Surrogate-model predictions

| crystal | system | functional | result |
|---|---|---|---|
| c-Si | vanadium interstitial complexed with Pt on a lattice site | ML-predicted hybrid DFT (HSE06) | binding energy E_b (Pt_Si[0] + vanadium_i[+] ⇌ (Pt_Si-vanadium_i)[+], positive if bound) 1.24 eV |
| diamond | H at an interstitial site and an interstitial N atom side by side | ML-estimated HSE06 | binding energy (Fermi level at mid-gap) 3.65 eV |
| α-quartz SiO2 | substitutional B on the Si sublattice next to Ca substituting for Si | ML-predicted HSE06 | binding energy (positive if they attract) (B_Si(-1) + Ca_Si(-2) → B_Si–Ca_Si(-3)) -1.44 eV |
| zinc-blende ZnS | Ti occupying one Zn site next to N substituting for S | estimated HSE06 | binding energy of the pair in charge state +1 1.55 eV |
| monoclinic ZrO2 | substitutional Fe on the Zr site as a nearest neighbour of the Cl interstitial | ML-estimated HSE06 | charge-conserving binding energy for Fe_Zr(0) + Cl_i(+1) → Fe_Zr–Cl_i(+1) 0.78 eV |
| bixbyite Sc2O3 | C_Sc substitutional defect and F on the O sublattice on neighbouring sites | ML-HSE06 | defect-pair binding energy for C_Sc(+1) + F_O(+1) → C_Sc–F_O(+2) 0.65 eV |
| wurtzite BeO | single Lu atom replacing Be in the first coordination shell of one Cu atom in place of a host Be atom | surrogate HSE06 | stabilization energy of the pair in Cu_Be(0) + Lu_Be(+1) → Cu_Be–Lu_Be(+1) 0.29 eV |
| hexagonal La2O3 | nearest-neighbour configuration of Cu at an interstitial site and the Zr-on-La substitution | estimated HSE06 | energy released by the reaction Zr_La(-1) + Cu_i(-1) → Zr_La–Cu_i(-2) 0.56 eV |